Surrogate-model predictions

Formula  Symmetry  System  Theory  Remark  Result
4H-SiC  P63mc  As on Si's site next to interstitial Fe  ML-predicted DFT-HSE06  shallow levels aren't counted  donor level (0/+1) above Ev 3.05 eV
monoclinic HfO₂  -  Nb–Ti complex (Nb_Hf–Ti_Hf)  ML-predicted DFT-HSE06  shallow levels aren't counted  double acceptor level (-2/-1) above Ev 4.77 eV